Formula, Symmetry, Case, Method, Remark, Acceptor level (0/-1) above E_v [eV]
calcium oxalate (CaC2O4), "Pmna, no. 53", N_O defect, ML-r²SCAN with HSE06 band edges, further charges may be stable, 3.16
RuP3, "P-1, no. 2", O_P defect, ML-r²SCAN with HSE06 band edges, further charges may be stable, 1.43
ordered Hg0.5Cd0.5Te, "P-4m2, no. 115", Ag_Cd defect, ML-HSE, further charges may be stable, 0.03
ordered ZnGa0.6Al0.4AsS, "Pmm2, no. 25", S_As defect, ML-HSE, further charges may be stable, 1.82
Na2Zn11S12, "P-4m2, no. 115", Zn_S defect, ML-r²SCAN+rVV10 with HSE06 band edges, further charges may be stable, 2.65
sperrylite (platinum diarsenide), -, Va_As defect, ML-r²SCAN with HSE06 band edges, further charges may be stable, 0.40
ordered Cd0.5Zn0.5Te, "R3m, no. 160", Ni_Zn defect, ML-r²SCAN+rVV10 with HSE06 band edges, further charges may be stable, 1.04
ordered MgGe0.5Si0.5P2, "I-4, no. 82", Va_P defect, ML-DD-RSH-CAM, further charges may be stable, 1.51
Cu2MgSiSe2S2, "C2, no. 5", Va_Cu defect, ML-r²SCAN with HSE06 band edges, further charges may be stable, 0.15
Cu2SnHgTe2S5, C2/c, Te vacancy, ML-DD-RSH-CAM, further charges may be stable, 0.88
Cu6Hg3P4S12, "R3, no. 146", Va_Cu defect, ML-HSE, further charges may be stable, 0.08
stillwellite-type LaSiBO5, "P31, no. 144", C_O defect, ML-r²SCAN with HSE06 band edges, further charges may be stable, 2.84